Learned estimates of DFT results for possibly hypothetical materials (not simulated directly):

ML-r2SCAN shifted to the HSE06 gap run on Ba₃Se₂Si₂ in P2₁/m, No. 11 finished: efficiency of an ideal solar cell 0.5 μm thick by direct absorption = 25.1 %
ML-r2SCAN shifted to the HSE06 gap+SOC run on Bi₆O₁₂Pu in R3̄, No. 148 finished: efficiency of an ideal solar cell 0.5 μm thick by direct absorption = 3.8 %
ML-r2SCAN+rVV10 shifted to the HSE06 gap run on CdF₆K₂Sn in Fm3̄m, No. 225 finished: efficiency of an ideal solar cell 0.5 μm thick by direct absorption = 0.0 %
ML-r2SCAN shifted to the HSE06 gap run on Ag₃C₄CrO₁₂Tl₄ in C2/c, No. 15 finished: efficiency of an ideal solar cell 0.5 μm thick by direct absorption = 1.0 %
ML-r2SCAN shifted to the HSE06 gap+SOC run on Bi₂O₂Se₃Sr₂ in C2/m, No. 12 finished: efficiency of an ideal solar cell 0.5 μm thick by direct absorption = 28.7 %
ML-r2SCAN+U shifted to the HSE06 gap run on V7Rh3F25 in C2/c finished: efficiency of an ideal solar cell 0.5 μm thick by direct absorption = 25.4 %
ML-r2SCAN shifted to the HSE06 gap run on Al₂GeMgO₆ in R3̄, No. 148 finished: efficiency of an ideal solar cell 0.5 μm thick by direct absorption = 0.0 %
ML-r2SCAN+U shifted to the HSE06 gap run on C₁₀H₂₀MnO₁₂ in I4̄2m, No. 121 finished: efficiency of an ideal solar cell 0.5 μm thick by direct absorption = 0.0 %
ML-r2SCAN shifted to the HSE06 gap run on Ti6Sn7O26 in C2/c finished: efficiency of an ideal solar cell 0.5 μm thick by direct absorption = 0.1 %
ML-r2SCAN+rVV10 shifted to the HSE06 gap run on AgCd2PaBr6 in P-3m1 finished: efficiency of an ideal solar cell 0.5 μm thick by direct absorption = 17.9 %
ML-r2SCAN shifted to the HSE06 gap+SOC run on BaCs₂Se₄Th in P2/m, No. 10 finished: efficiency of an ideal solar cell 0.5 μm thick by direct absorption = 5.9 %
ML-r2SCAN+U shifted to the HSE06 gap run on AsGaF5 in C2/c finished: efficiency of an ideal solar cell 0.5 μm thick by direct absorption = 0.0 %
ML-r2SCAN+rVV10 shifted to the HSE06 gap run on AsCrS₃ in P2₁/m, No. 11 finished: efficiency of an ideal solar cell 0.5 μm thick by direct absorption = 22.1 %
ML-r2SCAN+rVV10 shifted to the HSE06 gap run on BrCl₂ORb₅ in Immm, No. 71 finished: efficiency of an ideal solar cell 0.5 μm thick by direct absorption = 6.4 %
ML-r2SCAN+rVV10 shifted to the HSE06 gap run on Ag₄CrHg₃I₄Se₄ in R3m, No. 160 finished: efficiency of an ideal solar cell 0.5 μm thick by direct absorption = 23.3 %
ML-r2SCAN+rVV10 shifted to the HSE06 gap run on Ca4SiBr4 in Pma2 finished: efficiency of an ideal solar cell 0.5 μm thick by direct absorption = 27.7 %
ML-r2SCAN+rVV10 shifted to the HSE06 gap run on BaRbS₄U in I4mm, No. 107 finished: efficiency of an ideal solar cell 0.5 μm thick by direct absorption = 12.7 %
ML-r2SCAN+rVV10 shifted to the HSE06 gap run on KSrGdCl6 in C2/c finished: efficiency of an ideal solar cell 0.5 μm thick by direct absorption = 0.0 %
ML-r2SCAN+rVV10 shifted to the HSE06 gap run on BeCu2Sn3Te4S2 in P1 finished: efficiency of an ideal solar cell 0.5 μm thick by direct absorption = 21.2 %
ML-r2SCAN shifted to the HSE06 gap run on GaGdH₂O₄ in P2₁/m, No. 11 finished: efficiency of an ideal solar cell 0.5 μm thick by direct absorption = 0.0 %
ML-r2SCAN+U shifted to the HSE06 gap run on Li₂MnO₇P₂ in P2₁/c, No. 14 finished: efficiency of an ideal solar cell 0.5 μm thick by direct absorption = 0.0 %
ML-r2SCAN+rVV10 shifted to the HSE06 gap run on CuLaPbTe₃ in P2₁/m, No. 11 finished: efficiency of an ideal solar cell 0.5 μm thick by direct absorption = 20.4 %
ML-r2SCAN shifted to the HSE06 gap run on Cu₃In₃O₃S₆Se₃Tb₄ in P1̄, No. 2 finished: efficiency of an ideal solar cell 0.5 μm thick by direct absorption = 20.1 %
ML-r2SCAN+rVV10 shifted to the HSE06 gap run on CeCl₆NaRb in P3̄1c, No. 163 finished: efficiency of an ideal solar cell 0.5 μm thick by direct absorption = 1.7 %
ML-r2SCAN shifted to the HSE06 gap+SOC run on BiF₅Mg in C2/c, No. 15 finished: efficiency of an ideal solar cell 0.5 μm thick by direct absorption = 0.0 %
ML-r2SCAN+rVV10 shifted to the HSE06 gap run on P₂Rb₄Se₅ in Cm, No. 8 finished: efficiency of an ideal solar cell 0.5 μm thick by direct absorption = 6.1 %
ML-r2SCAN shifted to the HSE06 gap run on Hf₅K₂O₁₄Sr₃ in P1̄, No. 2 finished: efficiency of an ideal solar cell 0.5 μm thick by direct absorption = 0.1 %
ML-r2SCAN shifted to the HSE06 gap run on Ca₅P₆Si₂ in Pbam, No. 55 finished: efficiency of an ideal solar cell 0.5 μm thick by direct absorption = 16.1 %
ML-r2SCAN shifted to the HSE06 gap+SOC run on Br₆Fr₂NaSb in Fm3̄m, No. 225 finished: efficiency of an ideal solar cell 0.5 μm thick by direct absorption = 2.8 %
ML-r2SCAN+rVV10 shifted to the HSE06 gap run on Cs₂NaO₃Tl in C2/m, No. 12 finished: efficiency of an ideal solar cell 0.5 μm thick by direct absorption = 4.7 %
ML-r2SCAN shifted to the HSE06 gap run on ordered SmMo₀.₅W₀.₅ClO₄ in Cc, No. 9 finished: efficiency of an ideal solar cell 0.5 μm thick by direct absorption = 0.1 %
ML-r2SCAN+rVV10 shifted to the HSE06 gap run on C₁₀H₁₆BeN₂O₄S₄ in P1̄, No. 2 finished: efficiency of an ideal solar cell 0.5 μm thick by direct absorption = 0.2 %